Estimates from a network trained on simulations for materials that may not exist

With ML-r²SCAN+rVV10, we obtain for Ca6Te5Se (C2/m) a m_h* of 0.60 m_0.